Estimates, from a fitted model

compound | ML-estimated average volume per atom [Å³/atom]
H3C3Cl2O2F3: 13.3
BiGa2O4: 13.1
V4Ni3H12N2O16: 9.8
SrCuSb2O7: 12.9
Na2.85K0.15NdB2O6: 12.4
Ce2CoHgS5: 22
B6Ce2Re3: 12.3
Ca3Y2O5Cl2: 16.6
CaNb4Cu3O12: 11.5
Te16H14Pt3O12: 17.5
KFeAsO4F: 14.2
Cs3AlZn3Sb2As2: 31
GeH8N2Cl6O: 14.9
Na4Zr5O12: 13.1
Rb5Na6(AuO2)11: 16.9
Sr5Dy6Hf2O18: 14.6
Al2Cu3Se6O18: 13.3
NdCd2NbO6: 13.4
monoclinic Rb2BiGaSi4O12 (C2/c): 15.1
Cr2H14Ge6S2N4O7: 12.3
BaIrS3: 22
La4Si5Fe7: 18.0
Ca2LuNbO6: 12.8
C13H6F3Os2N: 12.1
La5Te3Cl: 31
NdCuB5O10: 9.7
monoclinic RbHg2Br5 (P21/m): 34
KSrB12P3O27: 11.3
CuH9C4SeCl: 10.6
As6H7OCl2: 16.9
LiYGeO4: 12.4
KH4SNO5: 11.1